ML-HSE06 predicts that a S$_\text{F}$ center in KGaF$_{4}$ (potassium tetrafluorogallate) (Pnma, no. 62) (remark: further charges may be stable) has a transition level above valence band (0/-1) of 4.8 eV.
ML-HSE06 gives an As$_\text{O}$ center in AlGeO$_{3}$ (P$\bar{3}$1m, no. 162) (remark: further charges may be stable) a transition level above valence band (0/-1) of 3.2 eV.
ML-HSE06 gives N on O's site in Ca3TeO6 (P21/c) (remark: further charges may be stable) a transition level above valence band (0/-1) of 2.5 eV.
ML-HSE06 gives Si-site vanadium in Ba$_{2}$Si$_{3}$O$_{8}$ (dibarium trisilicate) (P2$_{1}$/c, no. 14) (remark: further charges may be stable) a transition level above valence band (0/-1) of 4.6 eV.
ML-r²SCAN with HSE06 band edges gives a v$_\text{Ca}$ center in calcium zirconium oxide CaZrO$_{2}$ (P6$_{3}$/mmc, no. 194) (remark: further charges may be stable) a transition level above valence band (0/-1) of 0.1 eV.
ML-r²SCAN with HSE06 band edges predicts that interstitial N in BaSn7N10 (Pc) (remark: further charges may be stable) has a transition level above valence band (0/-1) of 1.8 eV.
ML-HSE06 gives a B$_\text{N}$ center in Mg$_{8}$B$_{5}$N$_{10}$H (Imma, no. 74) (remark: further charges may be stable) a transition level above valence band (0/-1) of 2.9 eV.
ML-r²SCAN with HSE06 band edges gives Y-site vanadium in lanthanum yttrium oxide LaY$_{7}$O$_{12}$ (C2/c, no. 15) (remark: further charges may be stable) a transition level above valence band (0/-1) of 4.3 eV.
ML-r²SCAN with HSE06 band edges gives N on S's site in Cu2B2SeS3 (C2) (remark: further charges may be stable) a transition level above valence band (0/-1) of 0.2 eV.
ML-HSE06 gives a N$_\text{S}$ center in GeAsS (Pnna, no. 52) (remark: further charges may be stable) a transition level above valence band (0/-1) of 0.9 eV.
ML-r²SCAN with HSE06 band edges predicts that a Ba$_\text{O}$ center in Lu$_{2}$O$_{2}$(O$_{2}$) (C2/m, no. 12) (remark: further charges may be stable) has a transition level above valence band (0/-1) of 3.4 eV.
ML-r²SCAN with HSE06 band edges gives Mg on Sc's site in Sc2S3 (Fddd) (remark: further charges may be stable) a transition level above valence band (0/-1) of 0.1 eV.
ML-r²SCAN with HSE06 band edges predicts that a N$_\text{O}$ center in LiCuCO$_{3}$ (P2$_{1}$/c, no. 14) (remark: further charges may be stable) has a transition level above valence band (0/-1) of 1.4 eV.
ML-DD-RSH-CAM predicts that a Nb$_\text{Zr}$ center in Ruddlesden–Popper Ba$_{3}$Zr$_{2}$O$_{7}$ (remark: further charges may be stable) has a transition level above valence band (0/-1) of 5.3 eV.
ML-r²SCAN with HSE06 band edges predicts that a Li$_\text{Zn}$ center in ordered ZnTe$_{0.125}$Se$_{0.875}$ (F$\bar{4}$3m, no. 216) (remark: further charges may be stable) has a transition level above valence band (0/-1) of 0.1 eV.
ML-DD-RSH-CAM predicts that a N$_\text{Si}$ center in Sr$_{2}$Si$_{5}$N$_{8}$ (Pmn2$_{1}$, no. 31) (remark: further charges may be stable) has a transition level above valence band (0/-1) of 3.3 eV.
ML-HSE06 gives a Cr$_\text{Mg}$ center in MgSeO$_{4}$ (magnesium selenate) (Pnma, no. 62) (remark: further charges may be stable) a transition level above valence band (0/-1) of 4.9 eV.
ML-r²SCAN with HSE06 band edges gives a Te$_\text{Mg}$ center in Mg$_{2}$WO$_{4}$(TeO$_{3}$) (P2$_{1}$, no. 4) (remark: further charges may be stable) a transition level above valence band (0/-1) of 4.1 eV.
ML-HSE06 predicts that a N$_\text{O}$ center in magnesium neodymium gallium oxide MgNdGaO$_{4}$ (P2$_{1}$2$_{1}$2$_{1}$, no. 19) (remark: further charges may be stable; 4f levels left out) has a transition level above valence band (0/-1) of 2.1 eV.
ML-HSE06 predicts that a v$_\text{P}$ center in strontium phosphide SrP$_{8}$ (Pmna, no. 53) (remark: further charges may be stable) has a transition level above valence band (0/-1) of 0.9 eV.
ML-r²SCAN with HSE06 band edges predicts that Mn on Ta's site in Sr2GaTaO6 (I4/m) (remark: further charges may be stable) has a transition level above valence band (0/-1) of 1.2 eV.
ML-HSE06 predicts that a S$_\text{P}$ center in MgCdSi$_{2}$P$_{4}$ (I$\bar{4}$, no. 82) (remark: further charges may be stable) has a transition level above valence band (0/-1) of 2.0 eV.
ML-HSE06 predicts that a Cl$_\text{S}$ center in HfP$_{2}$S$_{6}$ (Fdd2, no. 43) (remark: further charges may be stable) has a transition level above valence band (0/-1) of 1.8 eV.
ML-r²SCAN with HSE06 band edges gives interstitial H in KS2O3 (Cc) (remark: further charges may be stable) a transition level above valence band (0/-1) of 2.6 eV.